Calculated results with some random noise added

α-Al2O3, single Zn atom replacing Al adjacent to the Al vacancy by approximate HSE06 (remark: Zn_Al–v_Al(0) can rearrange into a lower defect; Zn_Al–v_Al can rearrange into a lower defect) → thermodynamic 0/-1 level above the valence band 1.34 eV
HfO2, Hf-site Y with an adjacent Hf vacancy [-5], monoclinic by approximate r2SCAN (remark: The guest and the vacancy have formal charges of one sign, so they may repel, and be kept together only by the definition) → hopping barrier for long-range diffusion (along [0 0 1]) 2.58 eV
4H-SiC, nearest-neighbor pair of Ti in place of one Si atom and substitutional F on the C sublattice by approximate HSE06 → E(0/-1) − E_VBM 2.68 eV